Surrogate-model predictions

Formula  Symmetry  Case  Functional  Remark  Result
hafnium dioxide (HfO₂)  Pca2₁  Si-Sc pair (Si_O–Sc_Hf)  ML-estimated HSE06  shallow levels aren't counted  (−2/−1) level relative to the valence band maximum 3.67 eV
c-indium sesquioxide  -  Zn-P pair (Zn_In–P_In)  surrogate HSE06  -  association energy (P_In•• + Zn_In× ⇌ (P_In–Zn_In)••, positive means attraction) 0.8 eV
ordered Hf₀.₅Zr₀.₅O₂  Pc  Na-Fe pair (Na_Zr–Fe_Zr), chemically ordered alloy  surrogate HSE06  -  association energy (Fe_Zr• + Na_Zr× ⇌ (Fe_Zr–Na_Zr)•, positive means attraction) 0.53 eV
silicon (Si)  -  Cr-Pt pair (Crᵢ–Pt_Si)  estimated HSE06  shallow levels aren't counted  (0/+1) level relative to the valence band maximum 0.36 eV
silicon nitride (Si₃N₄)  P6₃/m  interstitial He diffusion, β-phase, charge state +2  ML-estimated r2SCAN  -  migration barrier 0.32 eV
SiO2  P3221  C migration by the interstitial mechanism, α-quartz, charge +4  estimated r2SCAN  -  migration barrier 1.22 eV
sapphire (aluminium oxide)  -  Cu-F pair (Cuᵢ–F_O)  ML-HSE06  -  association energy (F_O′ + Cuᵢ′ ⇌ (F_O–Cuᵢ)′′, positive means attraction) 1.68 eV
germanium (Ge)  -  Li-Co pair (Liᵢ–Coᵢ)  estimated HSE06  shallow levels aren't counted  (0/+2) level relative to the valence band maximum 0.65 eV